Machine-learning estimates, not calculations

α-Al2O3 (R-3c), Li_Al substitution next to Y on the Al site | ML-estimated HSE06 (remark: shallow levels aren't counted) | transition level above valence band (+2/+1) 0.31 eV
Hf0.5Zr0.5O2 in hafnia's polar orthorhombic form, with Hf and Zr in alternate (001) planes, Be_Zr-S_O pair | estimated HSE06 (remark: shallow levels aren't counted) | E(+2/0) − E_VBM 2.38 eV
rutile TiO2, P on O's site next to Zr on Ti's site | ML-predicted HSE06 (remark: shallow levels aren't counted) | thermodynamic +5/-1 level above the valence band 2.1 eV
wurtzite GaN, interstitial Ga immediately neighbouring an interstitial C atom | surrogate HSE06 (remark: shallow levels aren't counted) | ε(0/-1) above the valence band maximum 3.19 eV
polar orthorhombic HfO2 (Pca21), Sc on Hf's site next to Sn on Hf's site | ML-predicted HSE06 (remark: shallow levels aren't counted) | thermodynamic 0/-1 level above the valence band 0.74 eV
beta-Ga2O3 (C2/m), nearest-neighbour configuration of one Cl atom in an interstitial position and a single Be interstitial | ML-HSE06 (remark: shallow levels aren't counted) | thermodynamic charge transition level (+2/+1) from the valence band 2.49 eV
B4 ZnO, Cu at an interstitial site and the In_Zn substitutional defect on neighbouring sites | ML-predicted HSE06 (remark: shallow levels aren't counted) | ε(+3/+2) above the valence band maximum 0.32 eV
MgO (Fm-3m), complex of C replacing a Mg atom and Lu in place of one Mg atom | ML-estimated HSE06 (remark: shallow levels aren't counted) | position of the +1/0 level above the VBM 5.09 eV
InGaZnO4 (P2/m), single Be interstitial directly beside interstitial F, an ordered alloy | ML-HSE06 (remark: shallow levels aren't counted) | E(+2/+1) − E_VBM 0.1 eV
3C-SiC, defect pair of a carbon vacancy and a vanadium interstitial | estimated HSE06 (remark: shallow levels aren't counted) | ε(3+/2+) − E_v 0.52 eV
monoclinic ZrO2, nearest-neighbor pair of a V_O vacancy and substitutional beryllium on the zirconium sublattice | estimated HSE06 (remark: shallow levels aren't counted) | -1/-2 thermodynamic level (from VBM) 4.9 eV
bixbyite In2O3 (Ia-3), B substituting for In adjacent to Hf on the In sublattice | surrogate HSE06 (remark: shallow levels aren't counted) | thermodynamic charge transition level (+2/+1) from the valence band 0.41 eV